Estimates, from a fitted model

# ML-estimated Debye temperature [K]; ML-estimated bulk modulus [GPa]
P4/nmm Fe₂Ge is 361, 154
TiNbVW is 321, 183
Fd3̄m Al₂S is 462, 69
BaCuGe2 is 291, 57
GdNiAu₂ is 192, 110
TiHfSi is 406, 144
BaSn₄.₅Sb₀.₅ is 180, 39.3
MnCl₄ is 188, 12.5